Surrogate-model predictions

[surrogate r2SCAN+rVV10] rhombohedral PdCoO₂(0001)/SiO₂(101) (I4̄2d) stack (remark: this method failed a lab check: work of separation): work of separation = 2.5 J m⁻²
[surrogate r2SCAN+rVV10] rhombohedral NaBiO₃(0001)/hexagonal BeO(0001)A stack: work of separation = 1.5 J m⁻²
[surrogate r2SCAN+rVV10] hexagonal Y₅Ge₃(101̄0)/orthorhombic Fe₃Al₂Si₄(001) stack: work of separation = 3 J m⁻²
[surrogate r2SCAN+rVV10] tetragonal Co₂B(110)/tetragonal TiAl₃(101) stack: work of separation = 4.8 J m⁻²
[surrogate r2SCAN+rVV10] fluorite-type DyH₂(111)/hexagonal TaB₂(0001) stack: work of separation = 3.4 J m⁻²
[surrogate r2SCAN+rVV10] La(001) on Ta-ended TaN(10−12) (tungsten carbide structure) (remark: this method has passed no lab check, and failed one on pairs that react): work of separation = 2.7 J m⁻²
[surrogate r2SCAN+rVV10] Pnma Ba3GeO(010) on I41/a BaMoO4(112): work of separation = 0.9 J m⁻²
[surrogate r2SCAN+rVV10] cubic ThN(100)/rock-salt CdO(100) stack (remark: this method failed a lab check: work of separation): work of separation = 2.6 J m⁻²
[surrogate r2SCAN+rVV10] hexagonal Zr(0001)/hexagonal WC(101̄0) stack: work of separation = 5.5 J m⁻²
[surrogate r2SCAN+rVV10] tetragonal MoSi₂(001)/B1 NaI(100) stack (remark: this method failed a lab check: work of separation): work of separation = 0.4 J m⁻²
[surrogate r2SCAN+rVV10] F-43m AlAs(111)B on P4mm BaTiO3(100): work of separation = 1.9 J m⁻²
[surrogate r2SCAN+rVV10] HfSiO₄(101) covered by Pt(001) (remark: this method failed a lab check: a work of adhesion's change between two substrates): work of separation = 1.5 J m⁻²
[surrogate r2SCAN+rVV10] R-3m Bi2Se3(0001) on I-42d CuBSe2(110): work of separation = 0.3 J m⁻²
[surrogate r2SCAN+rVV10] R-3 ZnPdF6(01-12) on Fm-3m ZrO2(110): work of separation = 1 J m⁻²
[surrogate r2SCAN+rVV10] TiB(101) covered by Pb(001) (remark: this method has passed no lab check, and failed one on pairs that react): work of separation = 1.8 J m⁻²
[surrogate r2SCAN+rVV10] cubic ThN(100)/orthorhombic PtSi(011) stack: work of separation = 2.7 J m⁻²
[surrogate r2SCAN+rVV10] orthorhombic ScGe₂(010)/rosiaite-type PbSb₂O₆(112̄0) stack (remark: this method failed a lab check: work of separation): work of separation = 3.1 J m⁻²
[surrogate r2SCAN+rVV10] cubic LiZn(100)/orthorhombic AuSn₄(010) stack: work of separation = 1.6 J m⁻²
[surrogate r2SCAN+rVV10] R-3m Y2C(0001) on Pnma Ni2Ge(001): work of separation = 3.5 J m⁻²
[surrogate r2SCAN+rVV10] tetragonal CoSn₂(100)/A15 Cr₃Si(110) stack: work of separation = 3.8 J m⁻²
[surrogate r2SCAN+rVV10] hexagonal Al₅C₃N(0001)/tetragonal Ba₂CaWO₆(101) stack: work of separation = 1 J m⁻²
[surrogate r2SCAN+rVV10] P63/mmc AuSn(0001) on Fm-3m Ir2P(111): work of separation = 2.4 J m⁻²
[surrogate r2SCAN+rVV10] orthorhombic SrNbO₃(010)/tetragonal BaWO₄(001) stack (remark: this method failed a lab check: work of separation): work of separation = 1.6 J m⁻²
[surrogate r2SCAN+rVV10] hexagonal Sr(101̄1)/cubic ThN(100) stack: work of separation = 1 J m⁻²
[surrogate r2SCAN+rVV10] tetragonal TaMoN(001)/rhombohedral Zr₃O(112̄3) stack: work of separation = 3.1 J m⁻²
[surrogate r2SCAN+rVV10] cubic V₃Si(111)/rhombohedral RbDyO₂(0001) stack (remark: this method failed a lab check: work of separation): work of separation = 0.5 J m⁻²
[surrogate r2SCAN+rVV10] tetragonal Nb₄O₅(201)/4H-CdBr₂(0001) [4H polytype] stack (remark: this method failed a lab check: work of separation): work of separation = 0.5 J m⁻²
[surrogate r2SCAN+rVV10] I4/mcm Nb5Si3(101) on Fd-3m YPt2(110): work of separation = 3.6 J m⁻²
[surrogate r2SCAN+rVV10] C2/m PaOBr3(10-1) on Fm-3m LiF(100): work of separation = 0.2 J m⁻²
[surrogate r2SCAN+rVV10] P63/mcm Sc5Si3(10-10) on Pmmn Ag3Sn(100): work of separation = 2.4 J m⁻²
[surrogate r2SCAN+rVV10] WC-type MoP(101̄0)/cubic Ir(110) stack: work of separation = 4.4 J m⁻²
[surrogate r2SCAN+rVV10] hexagonal Pd₂Si(0001)/tetragonal ZnF₂(101) stack (remark: this method failed a lab check: work of separation): work of separation = 0.8 J m⁻²